1. hexagonal SrIn2P2(10-10)/rhombohedral TiNb3O6(11-20) interface: ML-r2SCAN+rVV10 (remark: this method failed a lab check) interface separation energy 0.8 J/m^2
2. trirutile MgSb2O6(100)/cubic SrO(100) interface: ML-r2SCAN+rVV10 (remark: this method failed a lab check) interface separation energy 0.6 J/m^2
3. face-centered cubic Pt(111)/trigonal Tm2O2S(0001) interface: ML-r2SCAN+rVV10 (remark: this method failed a lab check) interface separation energy 1.4 J/m^2
4. Pm-3m RuAl(100) on C2/c ZrMo2O8(001): ML-r2SCAN+rVV10 (remark: this method failed a lab check) interface separation energy 2.3 J/m^2